Compound, Functional, Remark, n-type Schottky barrier [eV]
C2/m Ni3Sn4(001) on Pbca ZnSb(010), ML-r²SCAN+rVV10 with HSE06 band edges, this method failed a lab check, 0.6
CuTe(001) on Cu2CdGeSe4(103), ML-r²SCAN+rVV10 with HSE06 band edges, this method failed a lab check, 0.3
Pnma Ru4Ge3(010) on P6322 BaAl2O4(10-10), ML-r²SCAN+rVV10 with HSE06 band edges, this method failed a lab check, 2.4
Nb4N5(100) on hexagonal BN(0001), ML-r²SCAN+rVV10 with HSE06 band edges, this method failed a lab check, 1.7
TmAu(111) on Ga7Te10(01-12), ML-r²SCAN+rVV10 with HSE06 band edges, this method failed a lab check; 4f levels left out, 0.7
TmAu(110) on MgGeO3(110), ML-r²SCAN+rVV10 with HSE06 band edges, this method failed a lab check; 4f levels left out, 0.3
P4/mmm CuAu(001) on Pnma ScAlO3(100), ML-r²SCAN+rVV10 with HSE06 band edges, this method failed a lab check, 2.2
P63/mmc La(0001) on R-3c LaAlO3(01-12), ML-r²SCAN+rVV10 with HSE06 band edges, this method failed a lab check, 1.6
Pnnm NiSb2(110) on I-42m Zr3GeO8(001), ML-r²SCAN+rVV10 with HSE06 band edges, this method failed a lab check, 1.6
V(100) on orthorhombic CaSnO3(001), ML-r²SCAN+rVV10 with HSE06 band edges, this method failed a lab check, 0.1
Pm-3n W(100) on P21/c La2Si2O7(011), ML-r²SCAN+rVV10 with HSE06 band edges, this method failed a lab check, 2.9
V(100) on NaAlF4(010), ML-r²SCAN+rVV10 with HSE06 band edges, this method failed a lab check, 1.5
"Pbcn Mo2C(101) on Fm-3m SrS(100), fit 2", ML-r²SCAN+rVV10 with HSE06 band edges, this method failed a lab check, 0.6
Ti5Te4(110) on KLaS2(10-14), ML-r²SCAN+rVV10 with HSE06 band edges, this method failed a lab check, 0.8
I4/mcm Fe2B(001) on Ia-3 Y2O3(110), ML-r²SCAN+rVV10 with HSE06 band edges, this method failed a lab check, 1.8
LaSn3(111) on BeO(0001)A, ML-r²SCAN+rVV10 with HSE06 band edges, this method failed a lab check, 4.7